Values estimated by a neural network for possibly hypothetical materials (not calculations).

Within ML-r²SCAN, NaH₅P₂O₆ (space group Cc, #9) is found to have a hole mass of 9 m_e.